Values estimated by a neural network for possibly hypothetical materials (not calculations):

[ML-r2SCAN] ScSi₂TaO₈ [No. 119]: optical index n = 2.0
[ML-HSE06] BaCdY4O8 [Pmc21]: optical index n = 2.0
[ML-PBEsol+U] MgZrTe₂SO₁₂ [No. 148]: optical index n = 2.0
[ML-r2SCAN] Rb₂RhF₆ [No. 164]: optical index n = 1.60
[ML-HSE06] CoSb₂S₄ [No. 62]: optical index n = 3.2
[ML-r²SCANh, of the electrons alone, at long wavelengths] Ga3SiN4 [Cm]: optical index n = 2.3
[ML-r²SCANh, of the electrons alone, at long wavelengths] Li₂ThS₃ [No. 12]: optical index n = 2.2
[ML-r²SCANh, of the electrons alone, at long wavelengths] Y3Al5O12 [P31m]: optical index n = 1.8